Compound  Symmetry  System  Functional  Remark  Result
SrMoON2  #1  point defect Sr_Mo  ML-HSE06  further charges may be stable  transition level above valence band (0/-1) 0.71 eV
BaLa2Au4  Cmc21  -  ML-r²SCAN  -  estimated band gap 0.00 eV
β-Al1.25In0.5Ga0.25O3/β-Al0.25In0.5Ga1.25O3 heterojunction, (001) orientation, at the in-plane lattice constant of β-Al0.25In0.5Ga1.25O3  -  -  an ML model of a dielectric-dependent hybrid with spin–orbit coupling  this method failed a lab check  hole barrier from the first layer into the second -0.30 eV
Zn0.375Cd0.625Se/GaAs0.125Sb0.875 heterojunction, (001) orientation, at the in-plane lattice constant of InP  -  -  ML-HSE06 with spin–orbit coupling  this method failed a lab check  electron barrier from the first layer into the second 0.60 eV
Ti3IrSe6(12-32) surface  #148  -  ML-r²SCAN  -  work function 4.89 eV
KTaO3/Ba0.5Sr0.5HfO3 heterojunction, (001) orientation, at the in-plane lattice constant of SrTiO3  -  -  an ML model of a dielectric-dependent hybrid with spin–orbit coupling  this method failed a lab check  hole barrier from the first layer into the second 0.01 eV
TiTe/AlN(000-1) stack  -  -  ML-r²SCAN  -  interface energy 1.35 J/m²
NdMnGe3(112) surface  #107  -  ML-RPBE  -  adsorption energy of H by RPBE 0.03 eV